| Compound | Space group | Functional | Result |
|---|---|---|---|
| hexagonal GaVScC | P-6m2, hexagonal | ML-r²SCAN | reflectivity (450 nm) 47 % |
| film of Ti₂O₃ (11-20) [R-3c] on TiTc (110) [Pm-3m] | - | ML-r2SCAN+rVV10 | Φ(film) − Φ(substrate) -0.9 eV |